- La₁₂In₂₀O₄₇Se (P1), (100) slab: ML-r2SCAN meta-GGA surface energy γ 1.03 J m-2
- C₁₂H₁₁Br₂NO₄ (P1̄), (023̄) slab: ML-r2SCAN+rVV10 surface energy γ 0.14 J m-2
- SrNi₂S₂ (P3̄m1), (0001) slab: ML-r2SCAN meta-GGA surface energy γ 0.58 J m-2
- Cu₂NbAgSn₂ (Pmc2₁), (110) slab: ML-r2SCAN+rVV10 surface energy γ 1.28 J m-2
- HgKTeI (Pmma), (011) slab: ML-r2SCAN+rVV10 surface energy γ 0.25 J m-2
- ScGaSi₃O₉ (P1̄), (012̄) slab: ML-r2SCAN meta-GGA surface energy γ 1.05 J m-2
- Ba(BrO₃)₂ (Pa3̄), (111) slab: ML-r2SCAN meta-GGA surface energy γ 0.29 J m-2
- Nd₅Nb₃In₂ (I4̄2m), (102) slab: ML-r2SCAN meta-GGA surface energy γ 1.11 J m-2
- K₃GaTe₃ (Pnma), (100) slab: ML-r2SCAN+rVV10 surface energy γ 0.27 J m-2
- RuSi₂ (Cmce), (010) slab: ML-DFT (PBEsol) surface energy γ 1.99 J m-2
- Ta₂Nb₆V (P1̄), (101) slab: ML-r2SCAN meta-GGA surface energy γ 2.49 J m-2
- WSi₂N₄ (R3m), (112̄0) slab: ML-r2SCAN+rVV10 surface energy γ 3.47 J m-2
- Sc₂Ir₆Si (Fm3̄m), (111) slab: ML-r2SCAN meta-GGA surface energy γ 2.36 J m-2
- AgTl₃Th₂Se₆ (C2/m), (311) slab: ML-r2SCAN+rVV10 surface energy γ 0.47 J m-2
- Ca₅Si₄ (P4₁2₁2), (201) slab: ML-DFT (PBEsol) surface energy γ 0.89 J m-2
- V₂₁Ga₂B₆ (Immm), (010) slab: ML-r2SCAN meta-GGA surface energy γ 2.86 J m-2
- HfCr₂ (Fd3̄m), (100) slab: ML-r2SCAN meta-GGA surface energy γ 2.27 J m-2
- Cu₁₂ZnGe₃ (P4/mmm), (113) slab: ML-r2SCAN meta-GGA surface energy γ 1.27 J m-2
- RbBa₃In₅Se₁₀Cl₂ (P1), (011) slab: ML-r2SCAN+rVV10 surface energy γ 0.45 J m-2
- GeTeO₅ (C2/c), (221̄) slab: ML-r2SCAN meta-GGA surface energy γ 1.07 J m-2
- Zn₃(BTe₃)₂ (R3̄c), (112̄3) slab: ML-r2SCAN meta-GGA surface energy γ 0.19 J m-2
- LuFe₂C₂ (Fddd), (111) slab: ML-r2SCAN meta-GGA surface energy γ 1.92 J m-2
- C2H7LaO8S (P-1), (1-11) surface: ML-r2SCAN+rVV10 surface energy γ 0.45 J m-2
- Sr₂NpMoO₆ (P2₁/c), (100) slab: ML-r2SCAN+U+rVV10 surface energy γ 1.37 J m-2